Cr3Si on O-terminated diamond(111) by ML-r2SCAN with HSE06 band edges (remark: this method failed a lab check) → electron barrier 2.87 eV
Pd3Sn on Si(001), with segregated Hf by ML-r2SCAN with HSE06 band edges (remark: this method failed a lab check) → electron barrier 0.51 eV
MgAg–aluminum arsenide (001) interface by ML-r2SCAN with HSE06 band edges (remark: this method failed a lab check) → electron barrier 0.81 eV
YNi on SiGe(001) by ML-r2SCAN with HSE06 band edges (remark: this method failed a lab check) → electron barrier 0.40 eV
Ca2N on GaAs(110) by ML-r2SCAN with HSE06 band edges (remark: this method failed a lab check) → electron barrier 0.57 eV
PtCoO2–3C-SiC(001) interface by ML-r2SCAN with HSE06 band edges (remark: this method failed a lab check) → electron barrier 0.35 eV
Zr2Ag–SiGe(001) interface by ML-r2SCAN with HSE06 band edges (remark: this method failed a lab check) → electron barrier 0.45 eV
Hf5Ge3 on AlGaN2(10-10) by ML-r2SCAN with HSE06 band edges (remark: this method failed a lab check) → electron barrier 1.46 eV
Hf5Sn3–silicon(111) interface by ML-r2SCAN with HSE06 band edges (remark: this method failed a lab check) → electron barrier 0.40 eV
TiOs on c-BN(001) by ML-r2SCAN with HSE06 band edges (remark: this method failed a lab check) → electron barrier 3.25 eV
Ta2AlC–diamond(111) interface by ML-r2SCAN with HSE06 band edges (remark: this method failed a lab check) → electron barrier 4.45 eV
Pd3B–aluminum nitride (000-1) interface by ML-r2SCAN with HSE06 band edges (remark: this method failed a lab check) → electron barrier 2.54 eV
TaPd3–zinc oxide (000-1) interface by ML-r2SCAN with HSE06 band edges (remark: this method failed a lab check) → electron barrier 0.49 eV
Nb3Au–gallium arsenide (001) interface by ML-r2SCAN with HSE06 band edges (remark: this method failed a lab check) → electron barrier 0.61 eV
LaNi3–diamond(111) interface by ML-r2SCAN with HSE06 band edges (remark: this method failed a lab check) → electron barrier 3.98 eV
AuZn–SiGe(001) interface by ML-r2SCAN with HSE06 band edges (remark: this method failed a lab check) → electron barrier 0.84 eV
NbPtSi–c-BN(001) interface by ML-r2SCAN with HSE06 band edges (remark: this method failed a lab check) → electron barrier 3.22 eV
ScPd–zinc oxide (0001) interface by ML-r2SCAN with HSE06 band edges (remark: this method failed a lab check) → electron barrier -0.59 eV
ErGa2–silicon(110) interface by ML-r2SCAN with HSE06 band edges (remark: this method failed a lab check; 4f levels left out) → electron barrier 0.43 eV
platinum silicide–O-terminated diamond(110) interface by ML-r2SCAN with HSE06 band edges (remark: this method failed a lab check) → electron barrier 3.34 eV
YSn3–N-terminated diamond(001) interface by ML-r2SCAN with HSE06 band edges (remark: this method failed a lab check) → electron barrier 3.40 eV
TaV2–SiGe(001) interface by ML-r2SCAN with HSE06 band edges (remark: this method failed a lab check) → electron barrier 0.61 eV
ErAu2–gallium phosphide (110) interface by ML-r2SCAN with HSE06 band edges (remark: this method failed a lab check; 4f levels left out) → electron barrier 1.16 eV
MgCu2–AlGaN2(000-1) interface by ML-r2SCAN with HSE06 band edges (remark: this method failed a lab check) → electron barrier 2.09 eV